ML-r2SCAN+rVV10 gives single-layer TiS₃ contacted by Pd(111) a rigid work of separation of 1.71 J m⁻².

ML-DFT (r2SCAN) predicts that the La₃Mg/a-HfSiO₄ interface (remark: a learned potential made the glass; this method failed a lab check) has an effective workfunction Φ_eff of 3.67 eV.

ML-DFT (r2SCAN) gives orthorhombic InBH₄ [Cmcm] an average electron effective mass of 0.49 m0.

ML-DFT (r2SCAN) predicts that RhIrO4 [Cmmm] has a shear modulus of elasticity of 108 GPa.

ML-DFT (r2SCAN) gives amorphous B68Zr22Si10 oxynitride with 17% N (remark: a learned potential made the glass) a zero-frequency dielectric constant of 7.37.

ML-r2SCAN with HSE06's shift predicts that amorphous Ga60In33B7 oxide (remark: a learned potential made the glass; this method failed a lab check) has a predicted E_Tauc of 2.82 eV.

an ML model of a dielectric-dependent hybrid + SOC gives β-Ga₁.₇₅Al₀.₂₅O₃/β-Ga₂O₃ (substrate: β-Al₁.₂₅In₀.₂₅Ga₀.₅O₃(2̄01)) (remark: this method failed a lab check) a VBO (β-Al₀.₂₅Ga₁.₇₅O₃ relative to β-Ga₂O₃) of -0.03 eV.

ML-r2SCAN+rVV10 gives TiN(001) on a TiAl-terminated Ti₃AlN(001) substrate (remark: this method failed a lab check) a separation work of 2.16 J m⁻².